Learned estimates of DFT results for possibly hypothetical materials (not calculations)

Compound & Symmetry & Case & Theory & Remark & Transition level above valence band (0/-1) [eV] \\
\hline
WS$_2$ & P6$_3$/mmc, #194 & Tm on the W site ($\mathrm{Tm_{W}}$) & ML-r2SCAN+rVV10 with HSE06 band edges & further charges may be stable; 4f levels left out & 0.2 \\
Bi$_2$PdRuHf$_2$ & I$\bar{4}$2d, #122 & Pb on the Bi site ($\mathrm{Pb_{Bi}}$) & ML-DFT-HSE06 & further charges may be stable & 0.0 \\
Li3GaF6 & Pna21 & Li vacancy & ML-r2SCAN with HSE06 band edges & further charges may be stable & 2.5 \\
Ba$_3$Sb$_2$P$_4$ & P$\bar{1}$, #2 & native P interstitial ($\mathrm{P_{i}}$) & ML-r2SCAN+rVV10 with HSE06 band edges & further charges may be stable & 0.6 \\